## Au<sub>4</sub>Co<sub>2</sub>Ni (space group R-3m)
ML-r²SCAN results
stiffness matrix element C<sub>44</sub>: 33 GPa

## La<sub>6</sub>Zr<sub>2</sub>TiZnGe<sub>3</sub>C<sub>2</sub> (space group P4/mmm)
ML-r2SCAN+rVV10 results
stiffness matrix element C<sub>44</sub>: 35 GPa